Neural-network predictions for possibly hypothetical materials (not simulated directly)

With ML-r²SCAN, we obtain for Pt5MoCr5C3 (P4/nmm, #129) a Poisson ratio of 0.278.
With ML-r2SCAN+rVV10, we obtain for MgSc3S6 (P-3m1) a volume of 20.7 Å³/atom.
With ML-r²SCAN, we obtain for Ba2Cu2Sn15 (R-3m) a rms Fermi velocity of 5.34 ×10⁵ m/s.
Calculations on Au2CrZn2Nb7Ta2 (P2_1/c, #14) with ML-r²SCAN yield a colour CIELAB (L*) of 82.0.
With ML-r²SCAN, we obtain for PbNi5 (P4/mmm, #123) an interband ε2 (0.75 eV) of 65.
With ML-r²SCAN, we obtain for Al5Mo2PdPt6Rh (Pmm2) an absorption of a small sphere in water (400 to 700 nm) of 13.0 μm²/μm³.
Calculations on a V_Y center in TiY2O5 (Pnma, #62) (in the growth regime where the defect forms most readily) with ML-r2SCAN with HSE06 band edges (remark: further charges may be stable) yield a formation energy with Fermi level at valence band top (charge +2) of 3.90 eV.
Calculations on TbAgGeRhAu3 (R3m, #160) with ML-r²SCAN yield a density of 13.3 g/cm³.
Calculations on a Hg_Al center in Al2Se3 (P6_1, #169) with ML-r2SCAN, against HSE06's band edges yield a defect's deepest level, from the nearer band edge of 0.82 eV.
With ML-r²SCAN, we obtain for IrLuLi2O2F4 (Pmmn, #59) a cohesive energy of 5.21 eV/atom.
Calculations on PtSc2 (Fd-3m, #227) with ML-r²SCAN yield a vibrational free energy (100 K) of 23.1 meV/atom.
With ML-r2SCAN+rVV10, we obtain for Cs5AlSe4 (P-42m) a net moment of 0.000 μB/atom.